# Machine-learning estimates for possibly hypothetical materials

1. CuHo3SiS7 (0001) surface [No. 173]: ML-r2SCAN (remark: 4f levels left out) ionization potential 5.6 eV
2. RuZr4Se4 (100) surface [No. 87]: ML-r2SCAN work function 3.6 eV
3. Ti6Zr5Nd4Ge12 [No. 40]: ML-r2SCAN (remark: 4f levels left out) predicted band gap 0.0 eV
4. HfTm2O5 [No. 38]: ML-r2SCAN electronic permittivity 3.7
5. Ru6Hf5Ta [No. 71]: ML-r2SCAN shear modulus 101 GPa
6. Al3P2Se (10-12) surface [No. 164]: ML-r2SCAN surface energy 0.5 J/m²
7. PbTiO3–KNbS3 heterointerface on a (001) KTaO3 substrate: an ML model of a dielectric-dependent hybrid+SOC (remark: this method failed a lab check) hole barrier from the first layer into the second 0.9 eV
8. Fe(110) on Al-ended Ti2AlN(0001) (211 MAX structure): ML-r2SCAN+rVV10 (remark: this method failed a lab check) work of separation 4.0 J/m²
9. GaCuTeSe [No. 9]: ML-r2SCAN electronic permittivity by r2SCAN 11
10. amorphous Sb29S71: ML-r2SCAN+D3 (remark: a learned potential made the glass) predicted gap without tail states 1.4 eV
11. SnCa2K4Sb4 (010) surface [No. 36]: ML-r2SCAN+rVV10 ionization potential 2.6 eV
12. AgGaTeSe [I212121], interstitial H: an ML model of the study of a defect (r2SCAN+rVV10, against HSE06's band edges) (remark: further charges may be stable) defect's formation energy in mid-gap, under the growth that favours it 1.6 eV